Surrogate-model predictions

At the ML-estimated r2SCAN level, Ti_int with charge +2 in InGaZnO4 (space group P2/m) (ordered crystalline) shows a migration barrier of 1.14 eV.
According to estimated HSE06, the -1 state of Ta in interstitial configuration in 4H-SiC has a diffusion barrier of 2.21 eV.